Neural-network predictions for real and hypothetical materials (not first-principles results).

Within ML-r2SCAN+rVV10 with HSE06 band edges, lithium on the mercury site in ordered Hg0.25Zn0.75Se (space group Pmn2_1) (in the growth limit that most favours this defect) (remark: further charges may be stable) is found to have a formation energy with Fermi level in mid gap of 0.0 eV.

The (001) surface plane of manganese iron nickel silicide Mn3FeNiSi5 (space group P2_12_12_1) was studied in ML-r²SCAN, where its adsorption energy of H by r2SCAN equals -0.3 eV.

Within ML-r2SCAN+rVV10 with HSE06 band edges, single-layer phosphorene/tantalum diselenide (remark: this method failed a lab check) is found to have an electron barrier of 1.3 eV.

the amorphous AlScO3/single-layer molybdenum disulfide insulator-semiconductor interface was studied in ML-r2SCAN with hybrid band edges (remark: a learned potential made the glass; this method failed a lab check), where its electron barrier equals 2.7 eV.